Surrogate-model predictions

formula; functional; remark; work of separation [J/m²]
body-centered cubic Li(110)/hexagonal LaCu2(0001) interface; ML-r²SCAN+rVV10; -; 1.85
hexagonal NbSi2(10-10)/TaN(10-10) [P-6m2] interface; ML-r²SCAN+rVV10; -; 2.25
monoclinic ZnV2O6(10-1)/zircon-type TaBO4(110) interface; ML-r²SCAN+rVV10; -; 0.7
tetragonal CuAl2(101)/orthorhombic Cu3AsS4(010) interface; ML-r²SCAN+rVV10; this method failed a lab check: work of separation; 1.81
orthorhombic perovskite SrNbO3(100)/rhombohedral Ba3As2O8(01-12) interface; ML-r²SCAN+rVV10; this method failed a lab check: work of separation; 1.23
P-6m2 LiPd(0001) on Fd-3m Si(100); ML-r²SCAN+rVV10; this method failed a lab check: work of separation; 2.8
tetragonal Ni3P(110)/orthorhombic ZrPtGe(001) interface; ML-r²SCAN+rVV10; -; 2.9
cubic VH2(110)/cubic CsAu(110) interface; ML-r²SCAN+rVV10; this method failed a lab check: work of separation; 0.92